Estimates, from a fitted model

# ML-estimated lattice parameter c [Å]; ML-estimated Debye temperature [K]; ML-estimated rigidity modulus [gigapascals]; ML-estimated formation enthalpy [eV/atom]; ML-estimated thermal conductivity [W/(m K)]
hexagonal BaGeO (P6₃/mmc, no. 194), 10.13 265 29 -1.96 1.81
tetragonal AsErNiO (P4/nmm, no. 129), 8.45 275 46 -1.92 5.4
Sr2Si8Ru7 (P42/m), 6.83 406 80 -0.62 9.3
hexagonal CdNa₆O₄ (P6₃mc, no. 186), 6.86 406 29 -1.47 3.52
tetragonal BiHfSe (P4/nmm, no. 129), 8.25 209 37 -0.88 6.5
tetragonal La₂Ca₀.₈Ag₀.₂O₂Cu₁.₉₈S₂ (I4/mmm, no. 139), 17.21 315 46 -2.25 1.75
tetragonal CeAlSi₀.₂₉Ge₀.₇₁ (I4₁md, no. 109), 16.17 383 54 -0.72 2.34
tetragonal AlDySi₅ (P4/mmm, no. 123), 13.91 448 50 -0.24 21.9
KPbCO3F (P-6m2), 5.19 249 17 -1.89 1.07
tetragonal Ca₂FeNbO₆ (I4/m, no. 87), 8.50 548 80 -2.90 3.30
tetragonal BiCsS (P4/nmm, no. 129), 9.57 129 9 -0.80 1.03
tetragonal CaO₂Rb₂ (I4/mmm, no. 139), 10.66 264 18 -2.01 1.86
rhombohedral BHf₆I₁₂ (R-3, no. 148), 13.15 136 14 -0.96 1.10
hexagonal iron monoantimonide (P6₃/mmc, no. 194), 5.62 316 57 -0.08 7.3
tetragonal CeInP₂ (I4₁/amd, no. 141), 11.83 284 37 -1.01 2.90
hexagonal Zr₅Al₁.₂₄Si₁.₇₆ (P6₃/mcm, no. 193), 5.19 386 75 -0.76 10.3
hexagonal AuF₁₅O₃Se₃ (P6₃/m, no. 176), 8.61 169 6.7 -1.44 1.26
tetragonal Li₀.₇₂GaAg₀.₂₈Se₂ (I-42d, no. 122), 11.94 239 19 -0.89 1.32
tetragonal BaLa₂Te₄ (I-42d, no. 122), 13.44 181 22 -1.86 0.83
tetragonal ZrAs₁.₃₃Sb₀.₀₇Se₀.₅ (P4/nmm, no. 129), 9.89 347 60 -1.11 3.76
hexagonal YCd₀.₁Hg₂.₉ (P6₃/mmc, no. 194), 5.76 161 22 -0.44 18.1
KRh2Al2 (I4/mmm), 11.06 277 32 -0.56 30.9
hexagonal Li₁.₃₆Ni₀.₅₉₂₅Co₀.₁₉₇₅O (P6/mmm, no. 191), 7.39 490 43 -1.54 18.7
hexagonal Ru₆Sn₆Ti (P6/mmm, no. 191), 7.79 324 72 -0.25 2.92
hexagonal InLiSm (P6₃mc, no. 186), 6.54 231 25 -0.46 7.4
hexagonal InIrLa (P-62m, no. 189), 4.219 201 33 -0.69 9.9
tetragonal PbSi (I4₁/amd, no. 141), 9.35 183 24 0.21 18.4
hexagonal Mo₀.₉W₀.₁O₀.₂₈Se₁.₇₂ (P-6m2, no. 187), 16.87 259 34 -0.85 14.0
KClF6 (R-3), 8.70 227 8 -1.23 1.14
hexagonal Ag₆AsBi (P6₃/mmc, no. 194), 6.53 168 19 0.03 21.1
hexagonal AlHfHg (P6₃/mmc, no. 194), 6.84 273 64 -0.34 13.8